| Compound | Functional | Predicted first layer's gap [eV] |
|---|---|---|
| In0.25Ga0.75N/In0.25Al0.4375Ga0.3125N on GaN(0001) | ML-HSE06 with spin–orbit coupling | 2.27 |
| In0.8125Ga0.1875As/In0.375Al0.625As0.5Sb0.5 on GaAs(001) | ML-HSE06 with spin–orbit coupling | 0.445 |
| Al0.6875Ga0.3125Sb/In0.1875Al0.0625Ga0.75Sb on InAs(001) | ML-HSE06 with spin–orbit coupling | 1.29 |
| CdS0.5625Se0.4375/In0.1875Al0.6875Ga0.125Sb interface, strained to InP (001) | ML-HSE06 with spin–orbit coupling | 1.68 |
| Si0.90625Ge0.09375/Si0.0625Ge0.84375Sn0.09375 interface, strained to InP (110) | ML-HSE06 with spin–orbit coupling | 0.420 |
| AlAs0.5625Sb0.4375/Ge on InP(001) | ML-HSE06 with spin–orbit coupling | 1.53 |
| AlAs0.25P0.6875Sb0.0625/AlP interface, strained to GaAs (001) | ML-HSE06 with spin–orbit coupling | 1.70 |
| InAs/GaAs0.5Sb0.5 interface, strained to Al0.9375Ga0.0625Sb (001) | ML-HSE06 with spin–orbit coupling | 0.205 |
| Ge/Hg0.3125Zn0.6875S interface, strained to Si0.3125Ge0.6875 (110) | ML-HSE06 with spin–orbit coupling | 0.66 |
| Si/Si0.375Ge0.625 interface, strained to Si0.75Ge0.25 (001) | ML-HSE06 with spin–orbit coupling | 0.97 |
| CdSe/Hg0.375Zn0.125Cd0.5Te interface, strained to Hg0.3125Mg0.6875Se (001) | ML-HSE06 with spin–orbit coupling | 1.36 |
| Al0.375Ga0.625As/In0.75Al0.125Ga0.125P interface, strained to GaAs0.75P0.25 (001) | ML-HSE06 with spin–orbit coupling | 1.86 |